Surrogate-model predictions

Task: estimate the ML-estimated r2SCAN+rVV10 result for cubic V₃Sn(110) grown on tetragonal TiAl₃(101).
Answer: work of separation W_sep 4.48 J/m²

Task: estimate the ML-estimated r2SCAN+rVV10 result for hexagonal Ti₂InN(0001) grown on orthorhombic NiSi(111).
Answer: work of separation W_sep 4.52 J/m²

Q: What does ML-estimated r2SCAN+rVV10 give for cubic ScNi₂(111) grown on W(100) [Im-3m]?
A: The work of separation W_sep is 4.92 J/m².

Task: estimate the ML-estimated r2SCAN+rVV10 result for cubic CoAl(110) grown on tetragonal CuGaS₂(101) (remark: this method failed a lab check: work of separation).
Answer: work of separation W_sep 1.56 J/m²

Q: What does ML-estimated r2SCAN+rVV10 give for hexagonal Ru(0001) grown on orthorhombic Mg₂PN₃(100) (remark: this method failed a lab check: work of separation)?
A: The work of separation W_sep is 1.85 J/m².

Q: What does ML-estimated r2SCAN+rVV10 give for cubic ScPt₃(111) grown on cubic Fe₄N(111)?
A: The work of separation W_sep is 4.52 J/m².

Q: What does ML-estimated r2SCAN+rVV10 give for orthorhombic Cr₃C(011) grown on orthorhombic Ni₂Ge(001)?
A: The work of separation W_sep is 5.16 J/m².

Q: What does ML-estimated r2SCAN+rVV10 give for P4/mmm CoPt(100) on Fm-3m TbN(100) (remark: this method failed a lab check: work of separation)?
A: The work of separation W_sep is 2.8 J/m².

Task: estimate the ML-estimated r2SCAN+rVV10 result for cubic ScNi₂(111) grown on orthorhombic BiF₃(100) (remark: this method failed a lab check: work of separation).
Answer: work of separation W_sep 3.41 J/m²

Q: What does ML-estimated r2SCAN+rVV10 give for cubic CoSi(110) grown on orthorhombic Mo₂C(101)?
A: The work of separation W_sep is 3.69 J/m².

Task: estimate the ML-estimated r2SCAN+rVV10 result for cubic TiW(100) [bcc (100)] grown on cubic Mo₃Ge(100).
Answer: work of separation W_sep 4.6 J/m²

Q: What does ML-estimated r2SCAN+rVV10 give for hexagonal MgB₂(10-11) grown on hexagonal NbN(10-10)?
A: The work of separation W_sep is 2.41 J/m².

Task: estimate the ML-estimated r2SCAN+rVV10 result for cubic YMg(111) grown on cubic C(111) (remark: this method failed a lab check: work of separation).
Answer: work of separation W_sep 4.42 J/m²

Task: estimate the ML-estimated r2SCAN+rVV10 result for P4/mmm TiAl(101) on Pmmn RuB2(001).
Answer: work of separation W_sep 4.65 J/m²

Task: estimate the ML-estimated r2SCAN+rVV10 result for cubic VIr₃(100) grown on tetragonal TiAlN₂(001) [rock salt (100)].
Answer: work of separation W_sep 3.7 J/m²

Task: estimate the ML-estimated r2SCAN+rVV10 result for rhombohedral Bi₄Se₃(0001) grown on tetragonal Pt₂Si(112).
Answer: work of separation W_sep 1.08 J/m²

Task: estimate the ML-estimated r2SCAN+rVV10 result for orthorhombic ZrSi₂(010) grown on hexagonal LaSeF(10-10) (remark: this method failed a lab check: work of separation).
Answer: work of separation W_sep 0.97 J/m²

Task: estimate the ML-estimated r2SCAN+rVV10 result for cubic PdAs₂(100) grown on tetragonal Ca₄As₂O(101) (remark: this method failed a lab check: work of separation).
Answer: work of separation W_sep 1.22 J/m²

Task: estimate the ML-estimated r2SCAN+rVV10 result for SiO₂(110) [I-42d] grown on orthorhombic ZrO₂(100).
Answer: work of separation W_sep 3.07 J/m²

Task: estimate the ML-estimated r2SCAN+rVV10 result for cubic NdS(100) grown on orthorhombic Ga(111).
Answer: work of separation W_sep 1.28 J/m²

Task: estimate the ML-estimated r2SCAN+rVV10 result for Ir(001)/Si₂N₂O(010) (sinoite structure) (remark: this method failed its lab check).
Answer: work of separation W_sep 2.76 J/m²

Q: What does ML-estimated r2SCAN+rVV10 give for P-3m1 Co2AlSi2(11-20) on Fm-3m Al(100)?
A: The work of separation W_sep is 2.78 J/m².

Q: What does ML-estimated r2SCAN+rVV10 give for orthorhombic ZrGe(010) grown on monoclinic TaSb₂(20-1)?
A: The work of separation W_sep is 1.85 J/m².

Q: What does ML-estimated r2SCAN+rVV10 give for Cu(111)/Sr-terminated SrZrO₃(010) (orthorhombic perovskite structure) (remark: this method failed a lab check: a work of adhesion's change between two substrates)?
A: The work of separation W_sep is 1.17 J/m².

Task: estimate the ML-estimated r2SCAN+rVV10 result for cubic Al(110) grown on orthorhombic MoO₃(100) (remark: this method failed a lab check: work of separation).
Answer: work of separation W_sep 2.19 J/m²

Q: What does ML-estimated r2SCAN+rVV10 give for cubic YNi₂(111) grown on hexagonal CdSe(0001)A (remark: this method failed a lab check: work of separation)?
A: The work of separation W_sep is 2.44 J/m².

Task: estimate the ML-estimated r2SCAN+rVV10 result for R-3m Pt3Te4(0001) on I222 Ag2BaSnSe4(010) (remark: this method failed a lab check: work of separation).
Answer: work of separation W_sep 0.32 J/m²

Task: estimate the ML-estimated r2SCAN+rVV10 result for cubic V(100) grown on cubic Na₂S(111) (remark: this method failed a lab check: work of separation).
Answer: work of separation W_sep 0.55 J/m²

Q: What does ML-estimated r2SCAN+rVV10 give for orthorhombic TiGe₂(001) grown on tetragonal TaO₂(101)?
A: The work of separation W_sep is 2.2 J/m².

Task: estimate the ML-estimated r2SCAN+rVV10 result for cubic Pd₃Sn(111) grown on cubic ScRh₃(111).
Answer: work of separation W_sep 3.82 J/m²

Q: What does ML-estimated r2SCAN+rVV10 give for I4/mcm Mo5Si3(110) on I4/mmm Li2CN2(101) (remark: this method failed a lab check: work of separation)?
A: The work of separation W_sep is 1.11 J/m².

Task: estimate the ML-estimated r2SCAN+rVV10 result for rhombohedral BiAlO₃(11-20) grown on cubic CuI(110).
Answer: work of separation W_sep 0.51 J/m²